| crystal | theory | remark | conduction band discontinuity ΔE_c (positive if higher in the second layer) [eV] |
|---|---|---|---|
| junction between InAs0.25P0.75 and In0.5625Al0.4375As0.75Sb0.25 on InP(001) | ML-HSE06 with spin–orbit coupling | this method failed a lab check | 0.32 |
| junction between In0.125Al0.0625Ga0.8125As and In0.5Ga0.5As0.875P0.125 on InP(001) | ML-HSE06 with spin–orbit coupling | this method failed a lab check | -0.11 |
| junction between Si0.3125Ge0.65625Sn0.03125 and Si0.46875Ge0.53125 on Ge(110) | ML-HSE06 with spin–orbit coupling | this method failed a lab check | -0.11 |
| junction between Zn0.125Mg0.875S0.875Te0.125 and zinc telluride on Ge(110) | ML-HSE06 with spin–orbit coupling | this method failed a lab check | 0.17 |
| In0.3125Al0.5Ga0.1875As/Zn0.1875Mg0.8125S0.3125Se0.6875 on InAs(001) | ML-HSE06 with spin–orbit coupling | this method failed a lab check | 0.49 |
| junction between InP0.9375Sb0.0625 and InAs0.8125P0.1875 on Zn0.4375Cd0.5625Se(001) | ML-HSE06 with spin–orbit coupling | this method failed a lab check | -0.32 |
| junction between Al0.6875Ga0.3125N and In0.375Al0.625N on AlN(0001) | ML-HSE06 with spin–orbit coupling | this method failed a lab check | -1.36 |
| junction between In0.8125Ga0.1875As and gallium arsenide on AlAs0.9375Sb0.0625(001) | ML-HSE06 with spin–orbit coupling | this method failed a lab check | 0.51 |
| junction between In0.9375Al0.0625As0.5625P0.4375 and In0.6875Al0.3125As on InP(001) | ML-HSE06 with spin–orbit coupling | this method failed a lab check | 0.15 |
| junction between In0.625Ga0.375As0.6875P0.3125 and In0.6875Ga0.3125P on InP(001) | ML-HSE06 with spin–orbit coupling | this method failed a lab check | 0.30 |
| junction between In0.8125Al0.1875P and zinc telluride on In0.625Al0.375As(001) | ML-HSE06 with spin–orbit coupling | this method failed a lab check | 0.88 |
| junction between In0.25Al0.75P and AlAs0.1875P0.8125 on Ge(110) | ML-HSE06 with spin–orbit coupling | this method failed a lab check | -0.15 |